Estimates for ideal, clean interfaces

I4/mmm Gd2BiO2(103) with a Pbam Ru5Si3(010) overlayer
functional: ML-estimated r²SCAN+rVV10
work of separation: 2.1 J/m²

I4/mmm ZrH2(101) on I-42d CuAlS2(110)
functional: ML-estimated r²SCAN+rVV10
remark: this method failed a lab check: work of separation
work of separation: 1.1 J/m²

P-6m2 WC(10-11) on Fm-3m CoSi2(110)
functional: ML-estimated r²SCAN+rVV10
work of separation: 4.1 J/m²

P21/m V2O5(001) on P63mc InN(0001)A
functional: ML-estimated r²SCAN+rVV10
work of separation: 1.4 J/m²

Mo(110) bonded to BaF2(111) (fluorite type)
functional: ML-estimated r²SCAN+rVV10
remark: this method failed a lab check: a work of adhesion's change between two substrates
work of separation: 0.7 J/m²

Fm-3m Al(110) on Fm-3m Pt(100)
functional: ML-estimated r²SCAN+rVV10
work of separation: 4.8 J/m²

Pbcn W2C(101) on Immm Rb2PtS2(001)
functional: ML-estimated r²SCAN+rVV10
remark: this method failed a lab check: work of separation
work of separation: 1.4 J/m²

F-43m AgI(100) with a Pm-3m ThTe(110) overlayer
functional: ML-estimated r²SCAN+rVV10
remark: this method failed a lab check: work of separation
work of separation: 0.8 J/m²

I4/mcm CuAl2(101) on Pnma CaH2(011)
functional: ML-estimated r²SCAN+rVV10
remark: this method failed a lab check: work of separation
work of separation: 1.3 J/m²

P63/mmc Pm(0001) with a Pm-3m TmIn3(100) overlayer
functional: ML-estimated r²SCAN+rVV10
work of separation: 2.4 J/m²

Fd-3m Ti2C(100) on I-42m Cu2CdSnTe4(001)
functional: ML-estimated r²SCAN+rVV10
remark: this method failed a lab check: work of separation
work of separation: 2.1 J/m²

C2/m NbSb2(001) with a Pm-3m Ni3Si(100) overlayer
functional: ML-estimated r²SCAN+rVV10
work of separation: 4 J/m²

P63mc AlN(10-10) with a P63/mmc NbSe2(0001) overlayer
functional: ML-estimated r²SCAN+rVV10
remark: this method failed a lab check: work of separation
work of separation: 0.8 J/m²

P4/mmm BaNb4O6(001) on P-3m1 TiSe2(0001)
functional: ML-estimated r²SCAN+rVV10
work of separation: 1 J/m²

R3m NiS(02-21) with a Fm-3m PmPo(100) overlayer
functional: ML-estimated r²SCAN+rVV10
work of separation: 1.6 J/m²

C2/m Ni3Sn4(001) with a P63/mmc Zr(10-11) overlayer
functional: ML-estimated r²SCAN+rVV10
work of separation: 3.4 J/m²

Fd-3m LaMg2(100) with a Fm-3m TiN(100) overlayer
functional: ML-estimated r²SCAN+rVV10
work of separation: 1.9 J/m²

Li(110) bonded to ZrO2(111) (baddeleyite structure)
functional: ML-estimated r²SCAN+rVV10
remark: this method failed a lab check: a work of adhesion's change between two substrates
work of separation: 1.2 J/m²

Pm-3m Ba3SnO(110) on Fd-3m LaRh2(110)
functional: ML-estimated r²SCAN+rVV10
work of separation: 1.8 J/m²

Pnma BiCuS2(100) with a P4/mmm MnPt(110) overlayer
functional: ML-estimated r²SCAN+rVV10
remark: this method failed a lab check: work of separation
work of separation: 1.9 J/m²

P42/nmc HfO2(001) with a P-3m1 SrMg2As2(10-11) overlayer
functional: ML-estimated r²SCAN+rVV10
work of separation: 0.8 J/m²

P63/m Nb3S4(11-20) on Pnnm RuSb2(010)
functional: ML-estimated r²SCAN+rVV10
remark: this method failed a lab check: work of separation
work of separation: 0.9 J/m²

Cmcm CsCuO(100) with a Fm-3m YSb(100) overlayer
functional: ML-estimated r²SCAN+rVV10
remark: this method failed a lab check: work of separation
work of separation: 0.9 J/m²

P4/nmm CaHBr(001) with a P6/mmm TiB2(0001) overlayer
functional: ML-estimated r²SCAN+rVV10
remark: this method failed a lab check: work of separation
work of separation: 0.6 J/m²